Estimates for ideal, clean interfaces

Task: estimate the ML-estimated r2SCAN+rVV10 result for fcc Au(111) on a tetragonal Nb<sub>3</sub>Si(100) substrate.
Answer: work of separation 3.45 J/m²

Task: estimate the ML-estimated r2SCAN+rVV10 result for α-V<sub>3</sub>S(110) on a cubic YB<sub>12</sub>(110) substrate.
Answer: work of separation 3.61 J/m²